# Output of a DFT surrogate for materials that may not exist (not first-principles results)

1. Cu (110)–MoSi₂N₄ monolayer interface: ML-r2SCAN+rVV10 unrelaxed work of separation 0.52 J/m²
2. film of Cr (110) on Ni₂B (101): ML-r2SCAN+rVV10 (remark: this method failed a lab check) work of separation 4.54 J/m²
3. RbTi2Mo2N27 (Cmcm): ML-HSE06 electronic permittivity 4.11
4. amorphous (SiO₂)₀.₇₈(La₂O₃)₀.₁₅₂(Al₂O₃)₀.₀₆₇: ML-r2SCAN+rVV10 (remark: a learned potential made the glass) formation energy -3.22 eV/atom
5. La₅Au₄Zn (P4/mmm): ML-r²SCAN formation energy -0.74 eV/atom
6. V₃B₂ (100)/BiSe₂ (100) interface: ML-r2SCAN+rVV10 with HSE06 band edges (remark: this method failed a lab check) electron barrier 0.39 eV
7. Ti₄Rh₄ZnSr₃ (P4̄3m), neutral missing Sr atom (v_Sr), Sr-rich conditions: ML-r²SCAN formation energy 1.31 eV
8. CdGaAsS (R3m), interstitial S diffusion, path: the easiest: ML-r2SCAN+rVV10 on a learned potential's paths migration barrier 0.51 eV